Within ML-r2SCAN+rVV10, Cs3FeSe3 [#14] is found to have a vibrational free energy at 600 K of -257 meV/atom. CaS2 [#96] (at 300 kelvin) was studied in ML-r2SCAN, where its C_V equals 1.6 MJ/(m³ K). Within ML-r2SCAN, CaAg2Sn4Pd4 [P21] is found to have a localised surface plasmon Q factor (−ε_1/ε_2) for 633 nm light of 0.5. C3Ge3P4Zn [#107] was studied in ML-r2SCAN, where its cohesive energy (E_coh) equals 4.3 eV atom⁻¹.